Estimates, from a fitted model

For each compound: ML-estimated total thermal conductivity [W/(m K)]; ML-estimated average atomic volume [Å³]
P0.25Sb0.75 | 5.7 27.1
Ti4Al3Ge3O15 | 2.68 11.54
Ho3CrS6 | 1.20 20.0
Ag2CuO2 | 2.20 13.79
Sr4HoSbO8 | 1.49 15.04
KAg10B3O10 | 1.07 14.44
Cr1.19CuSi0.81S4 | 1.25 17.70
Gd3S7Ta | 0.84 21.1
P63/mcm La3RhSb5 | 6.0 27.3
Ca0.03OSr0.97 | 6.2 16.97
C2/m CCl8Sc5 | 2.85 21.2
Rh5Ge0.73P0.27B2 | 9.0 11.89
B2Ru2O7 | 14.7 9.25
CuGeSe2 | 3.12 22.3
Ga3Al5O12 | 9.8 9.17
Ho3VO7 | 1.38 12.85